Output of a DFT surrogate (not simulated directly)

We ran ML-r2SCAN on Ag3Mn2Al (P4/mmm) (remark: probably metallic, and in good metals electrons carry most of the heat) and found that its minimum lattice thermal conductivity κ_min is 0.744 W m-1 K-1. We ran ML-r2SCAN on HeHf3N6Sc2 (C2/m) and found that its hole effective mass along c is 0.86 mₑ.